Approximate values from a learned model for real and hypothetical materials (not calculations).

- Pt₃InMg₃FrO₁₁ (Cmm2), (010) slab: ML-r²SCAN E_vac − E_VBM 2.52 eV
- Mo₃Ga contact on Si(110), with La segregation: ML-r2SCAN with HSE06 band edges (remark: this method failed a lab check) barrier height Φ_Bn 0.33 eV
- titanium hafnium oxide glass (Ti₀.₅₂Hf₀.₄₈O₂): ML-r2SCAN with HSE06's shift (remark: a learned potential made the glass; this method failed a lab check) predicted Tauc-plot optical bandgap 4.17 eV
- amorphous Y47Mg41Si12 oxide: an ML model of a learned potential specific mass 4.16 g/cm3